Approximate values from a learned model for possibly hypothetical materials (not first-principles results).

In0.625Ga0.375As0.875Sb0.125–AlAsSb (87.5% Sb) heterointerface, strained to InP (001)
functional: ML-HSE06 + SOC
remark: this method failed a lab check
electron barrier from the first layer into the second: 0.94 eV

Ag2AlGeZn7 in C2/m, #12
functional: ML-DFT (r2SCAN)
estimated band gap: 0.00 eV

S4Sn5Te in Pmm2, #25
functional: ML-r²SCAN+rVV10
formation energy: -0.39 eV/atom

Ca2Mn3O8 in Pmn2_1, #31
functional: ML-r²SCAN+U
remark: without LO-TO splitting
highest zone-center phonon frequency: 714 cm-1

Hf4P8U3 in R-3m, #166
functional: ML-DFT (r2SCAN)
formation energy: -1.31 eV/atom

Co2La5Te in I4/mcm, #140, (100) face
functional: ML-DFT (r2SCAN)
surface energy: 0.64 J/m2

Li3PaTe4 in P2/c, #13, temperature: 300
functional: ML-DFT (r2SCAN)
mean lattice thermal conductivity with one isotope of each element at 300 K by the Boltzmann equation in r2SCAN: 0.99 W/(m K)

AgLuO2 in R-3m, #166
functional: ML-hybrid DFT (HSE06)
estimated band gap: 3.55 eV

VH2 on c-BN(001)
functional: ML-r²SCAN with HSE06 band edges
remark: this method failed a lab check
electron barrier: 2.61 eV

Cr24SnGe5O48 in P2/m, (101) surface
functional: ML-DFT (r2SCAN)
ionization energy: 5.13 eV

Br4CsLiMn in P2_1/m, #11
functional: ML-r²SCAN+U+rVV10
mean electron effective mass: 0.80 m_e

film of AlB2-type ThNi2(0001) on cubic FeSi(100)
functional: ML-r²SCAN+rVV10
remark: this method failed a lab check
work of separation: 4.23 J/m²

As2Ba2Ge in P2_1/c, #14
functional: ML-r²SCAN and r²SCAN+rVV10
electronic permittivity: 10.0

I41md NbP(001) on Pnma Ca2Ge(011)
functional: ML-r²SCAN+rVV10
remark: this method failed a lab check
work of separation: 2.17 J/m²

In8IrZr2 in P4/mmm, #123, (211) face
functional: ML-DFT (r2SCAN)
work function: 4.20 eV

In16Ir16Sn18Sr2Zr3 in I-42m, #121
functional: ML-DFT (r2SCAN)
plasma frequency: 1.67 eV